Typical ML-estimated formation enthalpy of C6Br6: 0.14 eV/atom